orthorhombic perovskite-structured LaScO₃ (010) with an AgMg (110) overlayer
functional: ML-r2SCAN+rVV10 with HSE06 band edges
electron barrier height: 2.33 eV